None of the values below was calculated or measured; each is a machine-learned estimate of what the named method would yield. Some random noise has been added.

As for Mo(110)/TaN-ended Ta$_2$N(10$\bar{1}$1) with 3.5 Si atoms per square nanometre between film and substrate (remark: not checked against measurements), the relaxed separation energy per unit area with ML-estimated r2SCAN meta-GGA comes out at about 2.8 J/m².
Estimated binding energy (neutral defects, energy cost of separating the pair) for substitutional H on the O site next to substitutional Ru on the Ge site in α-quartz germanium dioxide (P3₁21, No. 152) (ML-estimated HSE06 hybrid DFT): 1.86 eV.
According to ML-estimated HSE06 hybrid DFT, the binding energy (positive if they attract) (between neutral defects) for a nickel–yttrium defect pair (NiGe–YGe) in zinc blende SiGe (ordered alloy) equals 1.0 eV.
ML-estimated r2SCAN meta-GGA puts the segregation energy (dopant energy at the best interface site minus that inside the semiconductor) for an extra Zn atom between lattice sites sitting between the BeAu film and the Si(111) surface (remark: an idealized interface) at -1.3 eV.
Method: ML-estimated r2SCAN meta-GGA; property: interfacial segregation energy; structure: one Co atom in an interstitial position at the interface of Si(110) with an overlayer of HfRh$_3$ (remark: an idealized interface); value: -2.9 eV.
Next is an Y–W defect pair (Y<sub>Ge</sub>–W<sub>i</sub>) in zincblende SiGe (F-43m, ordered mixed crystal), where ML-estimated HSE06 hybrid DFT puts the binding energy (positive if they attract) (between neutral defects) at 1.86 eV.
The entry for Sb(0001) bonded to AlN(11$\bar{2}$0) with Cl at a dose of 4.7e14 cm^-2 in between (remark: not checked against measurements) records the ML-estimated r2SCAN meta-GGA film-substrate work of separation (including relaxation, with the impurity remaining on the surface where it is more stable) as about 0.5 J/m².
In the case of interstitial F at the interface that Si(100) forms with GdSi$_2$ (remark: an idealized interface), the segregation energy (dopant energy at the best interface site minus that inside the semiconductor) from ML-estimated r2SCAN meta-GGA is -3.7 eV.
Applied to an interface between La (fcc) and SiGe(100) containing one In atom in place of a host Si atom (remark: an idealized interface), ML-estimated r2SCAN meta-GGA gives the dopant segregation energy (best interface site relative to the semiconductor interior, negative if the interface is preferred) as about -1.4 eV.
Result for Li on Si's site next to interstitial Hf in beta-Si3N4 (P63/m), ML-estimated HSE06 hybrid DFT level, pairing energy for neutral defects (> 0 is attractive): 9.0 eV.
If you need the dopant segregation energy (positive if the dopant prefers the semiconductor interior to every interface site) for Ga occupying one Si site at the plane of contact between LaGe and SiGe(100) (remark: an idealized interface), ML-estimated r2SCAN meta-GGA gives -0.9 eV.
Next is the Al(111)/Li$_2$O(111) interface with an amount of C equivalent to 1/4 ML (remark: not checked against measurements), where ML-estimated r2SCAN meta-GGA puts the work of separation at 0.4 J/m².
For a pair made of silver at a substitutional site and germanium at a substitutional site in silicon-I, the complex binding energy (positive = bound) for neutral defects at the ML-estimated HSE06 hybrid DFT level of theory is 0.0 eV.
In the ML-estimated HSE06 hybrid DFT description of the S2InV complex in diamond-cubic Ge (Fd3̄m), the full dissociation energy (cost of separating the cluster into a vacancy and individual dopants, all neutral) is 5.6 eV.
In ML-estimated HSE06 hybrid DFT, the capture energy (drop in energy on adding one neutral interstitial to the neutral cluster) associated with the vacancy-dopant cluster S3V in α-germanium with an extra Zr atom between lattice sites attached is about 3.0 eV.
Question: For an overlayer of Cr(110) on Y$_2$O$_3$(110) with 11.4 atoms/nm² of C at the buried interface (remark: not checked against measurements), what is the interfacial work of separation (both surfaces relaxed, impurity retained by the one that binds it more strongly) in ML-estimated r2SCAN meta-GGA? Answer: 1.2 J/m².
In this work, the binding energy (energy cost of separating the pair) for neutral defects for Sb on O's site next to Sr on Si's site in α-quartz SiO2 (P3221) at the ML-estimated HSE06 hybrid DFT level is about 6.90 eV.
The predicted relaxed film-substrate work of separation for Au(001) in contact with NaF(001) across an interface containing P at a dose of 1.1e15 cm^-2 (remark: this method failed a lab check: a work of adhesion's change between two substrates), using ML-estimated r²SCAN+rVV10, is about 0.50 J/m².
